At the ML-DFT-r2SCAN level, layered perovskite K2ZnF4 (at a temperature of 300 K) shows a constant-volume heat capacity of 2.46 MJ/(m³ K).
At the ML-DFT-r2SCAN level, orthorhombic ScZr2O4N (#63) (at a temperature of 300 K) shows a constant-volume heat capacity of 2.29 MJ/(m³ K).
According to ML-r²SCAN+rVV10, monoclinic silver cadmium gallium telluride AgCdGaTe3 (#8) (at a temperature of 300 K) has a constant-volume heat capacity of 1.26 MJ/(m³ K).
At the ML-DFT-r2SCAN level, trigonal AgNiIO6 (#149) (at a temperature of 300 K) shows a constant-volume heat capacity of 2.55 MJ/(m³ K).
At the ML-r²SCAN+U level, Sr3Ni3PdO8 (R-3m) (at 300 K) shows a constant-volume heat capacity of 2.62 MJ/(m³ K).
At the ML-r²SCAN+rVV10 level, hexagonal rubidium sodium protactinium sulfide Rb2NaPaS4 (#186) (at a temperature of 300 K) shows a constant-volume heat capacity of 1.37 MJ/(m³ K).
According to ML-DFT-r2SCAN, orthorhombic barium zinc selenide BaZnSe2 (#63) (at a temperature of 300 K) has a constant-volume heat capacity of 1.45 MJ/(m³ K).
According to ML-r²SCAN+rVV10, hexagonal lithium bismuth bromide Li3Bi2Br9 (#194) (at a temperature of 300 K) has a constant-volume heat capacity of 1.36 MJ/(m³ K).
According to ML-DFT-r2SCAN, monoclinic LaC2IO6 (#15) (at a temperature of 300 K) has a constant-volume heat capacity of 1.78 MJ/(m³ K).
According to ML-r²SCAN+U, Gd2Mn2Si3O12 (Pmna) (at 300 K) has a constant-volume heat capacity of 2.39 MJ/(m³ K).
At the ML-r²SCAN+rVV10 level, hexagonal Y3LiGeTe7 (#173) (at a temperature of 300 K) shows a constant-volume heat capacity of 1.36 MJ/(m³ K).
According to ML-DFT-r2SCAN, AgPtRhO4 (Imma) (at 300 K) has a constant-volume heat capacity of 2.50 MJ/(m³ K).
According to ML-DFT-r2SCAN, Sr3Sc(BO3)3 (R-3) (at 300 K) has a constant-volume heat capacity of 2.30 MJ/(m³ K).
According to ML-r²SCAN+rVV10, rhombohedral aluminum tungsten selenide AlW4Se10 (#160) (at a temperature of 300 K) has a constant-volume heat capacity of 1.80 MJ/(m³ K).
At the ML-r²SCAN+U level, ZnMnZr2O6 (R3) (at 300 K) shows a constant-volume heat capacity of 2.78 MJ/(m³ K).
At the ML-DFT-r2SCAN level, NaCaAlSi2O7 (Cmm2) (at 300 K) shows a constant-volume heat capacity of 2.23 MJ/(m³ K).
According to ML-DFT-r2SCAN, trigonal zinc beryllium oxide ZnBe7O8 (#156) (at a temperature of 300 K) has a constant-volume heat capacity of 3.03 MJ/(m³ K).
According to ML-r²SCAN+rVV10, K3In3Ge2Te3S6 (I4/mcm) (at 300 K) has a constant-volume heat capacity of 1.31 MJ/(m³ K).
At the ML-DFT-r2SCAN level, MgSiAs2 (I-42d) (at 300 K) shows a constant-volume heat capacity of 1.58 MJ/(m³ K).
At the ML-r²SCAN+rVV10 level, orthorhombic Ca3SnAg4 intermetallic (#18) (at a temperature of 300 K) shows a constant-volume heat capacity of 1.72 MJ/(m³ K).
At the ML-DFT-r2SCAN level, MgCo2S4 (Fd-3m) (at 300 K) shows a constant-volume heat capacity of 2.14 MJ/(m³ K).
According to ML-r²SCAN+rVV10, hexagonal Ba2Hg6Ge4S12O3 (#186) (at a temperature of 300 K) has a constant-volume heat capacity of 1.55 MJ/(m³ K).
At the ML-DFT-r2SCAN level, tetragonal MgBeSiGeN4 (#122) (at a temperature of 300 K) shows a constant-volume heat capacity of 2.52 MJ/(m³ K).
According to ML-DFT-r2SCAN, monoclinic BaB5O7N (#4) (at a temperature of 300 K) has a constant-volume heat capacity of 2.01 MJ/(m³ K).